Estimates for ideal, clean interfaces

crystal; theory; remark; interface separation energy [J m-2]
tetragonal Sn (101) on L12 ThRh3 (111); ML-predicted r²SCAN+rVV10; -; 3.01
tetragonal Ta2Si (211) on orthorhombic CrB (111); ML-predicted r²SCAN+rVV10; -; 4.78
hexagonal BeO (10-10) on cubic SnTe (111); ML-predicted r²SCAN+rVV10; -; 0.35
Cmcm NbB(111) on Fm-3m Al(100); ML-predicted r²SCAN+rVV10; -; 3.67
I4/mcm W2B(001) on Pm-3m PaIr3(110); ML-predicted r²SCAN+rVV10; -; 5.73
Fm-3m ScB12(110) on Pm-3m BaSnO3(110); ML-predicted r²SCAN+rVV10; this method failed a lab check: work of separation; 3.21
hexagonal Nb2AlC (0001) on orthorhombic CoGe2 (110); ML-predicted r²SCAN+rVV10; -; 4.24
orthorhombic Pt2Ge3 (100) on hexagonal Ti2AlC (0001); ML-predicted r²SCAN+rVV10; -; 4.19
monoclinic Pd7Se2 (10-1) on cubic LaNi2 (110); ML-predicted r²SCAN+rVV10; -; 3.29
ε-Ni3N (0001) on tetragonal Sn (110); ML-predicted r²SCAN+rVV10; -; 2.99
cubic Si (111) on zinc-blende AgI (100); ML-predicted r²SCAN+rVV10; -; 1.34
cubic LaSn3 (110) on NaCl-type NdS (100); ML-predicted r²SCAN+rVV10; -; 1.05